Estimated by a model fitted to DFT

ML-predicted r2SCAN+rVV10 gives calcium(001) on a monazite-structured lanthanum phosphate (001) substrate (remark: this method failed a lab check: a work of adhesion's change between two substrates) a work of separation of 0.98 J/m².
ML-predicted r2SCAN+rVV10 predicts that Fm-3m indium monotelluride (111) deposited on Pm-3m ScRh3(100) has a work of separation of 2.73 J/m².
ML-predicted r2SCAN+rVV10 gives Pnma titanium monoboride (001) deposited on P-31c Ti3O(0001) a work of separation of 4.81 J/m².
ML-predicted r2SCAN+rVV10 gives Fm-3m actinium dihydride (110) deposited on Pnma cesium lead bromide (010) (remark: this method failed a lab check: work of separation) a work of separation of 1.3 J/m².
ML-predicted r2SCAN+rVV10 predicts that Pm-3m HoTl(111) deposited on Cmcm BaPd(010) has a work of separation of 1.34 J/m².
ML-predicted r2SCAN+rVV10 gives Im-3m sodium(100) deposited on P-31m cadmium metaarsenate (10-10) (remark: this method failed a lab check: work of separation) a work of separation of 1.92 J/m².
ML-predicted r2SCAN+rVV10 predicts that P-3m1 hafnium diselenide (0001) deposited on Pnma Cd2GeAs4(100) has a work of separation of 0.36 J/m².
ML-predicted r2SCAN+rVV10 gives I4/m Nb4N5(100) deposited on P-62m CaAgP(10-10) (remark: this method failed a lab check: work of separation) a work of separation of 2.27 J/m².
ML-predicted r2SCAN+rVV10 predicts that P42/nmc Nb4O5(100) deposited on Cmcm yttrium monosilicide (001) has a work of separation of 2.39 J/m².
ML-predicted r2SCAN+rVV10 gives Fm-3m rubidium chloride (100) deposited on P-421m barium trisulfide (100) a work of separation of 0.27 J/m².
ML-predicted r2SCAN+rVV10 predicts that Fm-3m gold(111) deposited on P-3m1 Sb2Te(0001) has a work of separation of 1.05 J/m².
ML-predicted r2SCAN+rVV10 predicts that F-43m zinc sulfide (110) deposited on P21/m hafnium triselenide (10-1) has a work of separation of 0.48 J/m².
ML-predicted r2SCAN+rVV10 gives Pm-3m Ti3AlN(100) on F-43m TiNiSn(110) (remark: this method failed a lab check: work of separation) a work of separation of 3 J/m².
ML-predicted r2SCAN+rVV10 gives C2 Ni5Ge3(100) deposited on Fm-3m barium sulfide (100) (remark: this method failed a lab check: work of separation) a work of separation of 1.58 J/m².
ML-predicted r2SCAN+rVV10 predicts that Pmc21 AlGaN2(100) [wurtzite (11-20)] deposited on P-3m1 lanthanum oxide (01-11) has a work of separation of 2.08 J/m².
ML-predicted r2SCAN+rVV10 predicts that Pnnm PtGe2(010) on Cmcm ZrGe2(021) has a work of separation of 1.71 J/m².
ML-predicted r2SCAN+rVV10 predicts that Im-3m niobium(110) deposited on R-3c rhodium trifluoride (01-12) (remark: this method failed a lab check: work of separation) has a work of separation of 3.41 J/m².
ML-predicted r2SCAN+rVV10 predicts that P63/mmc Ta2AlC(0001) deposited on Fm-3m rubidium telluride (111) (remark: this method failed a lab check: work of separation) has a work of separation of 0.99 J/m².
ML-predicted r2SCAN+rVV10 gives Fm-3m iridium(100) deposited on Fm-3m hafnium nitride (100) a work of separation of 4.36 J/m².
ML-predicted r2SCAN+rVV10 predicts that F-43m cadmium selenide (110) deposited on Pm-3m cesium bromide (110) has a work of separation of 0.35 J/m².
ML-predicted r2SCAN+rVV10 predicts that sodium(110) on an antifluorite-structured lithium oxide (111) substrate (remark: this method failed a lab check: a work of adhesion's change between two substrates) has a work of separation of 0.24 J/m².
ML-predicted r2SCAN+rVV10 gives Fm-3m gold(110) deposited on P63/mmc potassium bismuthide (10-10) (remark: this method failed a lab check: work of separation) a work of separation of 1.22 J/m².
ML-predicted r2SCAN+rVV10 predicts that Fm-3m silver(111) deposited on I4/mmm zirconium trialuminide (101) has a work of separation of 2.28 J/m².
ML-predicted r2SCAN+rVV10 gives P63/mmc nickel antimonide (10-10) deposited on Pm-3m lanthanum aluminate (110) (remark: this method failed a lab check: work of separation) a work of separation of 0.69 J/m².
ML-predicted r2SCAN+rVV10 gives Cmcm TaB(010) on Cmc21 MoP2(010) a work of separation of 3.86 J/m².
ML-predicted r2SCAN+rVV10 predicts that Pm-3m MgAg(110) deposited on R-3m arsenic(0001) has a work of separation of 0.82 J/m².
ML-predicted r2SCAN+rVV10 predicts that Pm-3m SmRh(110) deposited on Pm-3m Ca3SnO(110) (remark: this method failed a lab check: work of separation) has a work of separation of 1.34 J/m².
ML-predicted r2SCAN+rVV10 predicts that R-3m diyttrium carbide (0001) deposited on I-42d CaGeN2(101) (remark: this method failed a lab check: work of separation) has a work of separation of 2.11 J/m².
ML-predicted r2SCAN+rVV10 predicts that P63/mcm Y5Ge3(10-10) deposited on R32 trinickel diselenide (10-11) has a work of separation of 2.37 J/m².
ML-predicted r2SCAN+rVV10 gives Fm-3m Au(111) on I4/m CsAgO(110) (remark: this method failed a lab check: work of separation) a work of separation of 0.65 J/m².
ML-predicted r2SCAN+rVV10 predicts that P63/mmc Ti2InN(0001) deposited on C2/m tantalum ditelluride (20-1) has a work of separation of 2.04 J/m².
ML-predicted r2SCAN+rVV10 gives Fm-3m lanthanum monoselenide (100) deposited on P212121 BeO2H2(011) (remark: this method failed a lab check: work of separation) a work of separation of 0.79 J/m².